These calculated values have been blurred a little, so none is exact

When migration of the manganese interstitial in rhombohedral LaAlO$_{3}$ [R$\bar{3}$c] (rhombohedral, q = 0, unpaired electrons: 1) is calculated with approximate HSE, the migration barrier (along [1 2 -1]) is 1.95 eV.
When a gallium–gallium defect pair (Ga$_{\mathrm{Si}}$–Ga$_{\mathrm{Si}}$) in alpha-quartz SiO$_{2}$ is calculated with approximate HSE, the binding energy (positive if they attract) (between neutral defects) is 1.09 eV.
When a hydrogen–vacancy defect pair (H$_{\mathrm{i}}$–V$_{\mathrm{Al}}$) in AlAs is calculated with approximate HSE (remark: v_Al–H_i can rearrange into a lower defect), the transition level above valence band (-1/-2) is 1.25 eV.
When an oxygen–oxygen defect pair (O$_{\mathrm{N}}$–O$_{\mathrm{N}}$) in AlN is calculated with approximate HSE, the binding energy (positive if they attract) (O_N(-1) + O_N(-1) → O_N–O_N(-2)) is 0.56 eV.
We ran approximate HSE on a vacancy–titanium defect pair (V$_{\mathrm{O}}$–Ti$_{\mathrm{Hf}}$) in ferroelectric orthorhombic HfO$_{2}$ and found that its transition level above valence band (-1/-2) is 4.59 eV.
We ran approximate HSE on Hf migration by the interstitial mechanism in SiC [F-43m] (3C, charge +4) and found that its migration barrier (in all three dimensions) is 2.38 eV.
When a carbon–carbon defect pair (C$_{\mathrm{S}}$–C$_{\mathrm{S}}$) in 2H-WS$_{2}$ is calculated with approximate HSE, the binding energy (positive if they attract) (C_S(-1) + C_S(-1) → C_S–C_S(-2)) is 0.94 eV.
We ran approximate HSE on an yttrium–fluorine defect pair (Y$_{\mathrm{Zr}}$–F$_{\mathrm{O}}$) in zircon (ZrSiO$_{4}$) (remark: the host may rearrange around F_O–Y_Zr(-2); the host may rearrange around F_O(-1)) and found that its binding energy (positive if they attract) (F_O(-1) + Y_Zr(-1) → F_O–Y_Zr(-2)) is 0.07 eV.
When B on Ge's site next to In on Ge's site in diamond-cubic Ge [Fd-3m] is calculated with approximate HSE, the binding energy (positive if they attract) (B_Ge(-1) + In_Ge(-1) → B_Ge–In_Ge(-2)) is -0.06 eV.
We ran approximate HSE on a vacancy–magnesium defect pair (V$_{\mathrm{Ga}}$–Mg$_{\mathrm{Ga}}$) in GaP (remark: Mg_Ga–v_Ga can rearrange into a lower defect) and found that its transition level above valence band (-3/-4) is 1.84 eV.
We ran approximate HSE on a vacancy–nitrogen defect pair (V$_{\mathrm{Mg}}$–N$_{\mathrm{O}}$) in MgO (remark: N_O–v_Mg can rearrange into a lower defect) and found that its binding energy (positive if they attract) (between neutral defects) is 2.22 eV.
We ran approximate HSE on a hydrogen–niobium defect pair (H$_{\mathrm{i}}$–Nb$_{\mathrm{Zr}}$) in m-ZrO$_{2}$ and found that its binding energy (positive if they attract) (Fermi level at mid-gap) is -0.17 eV.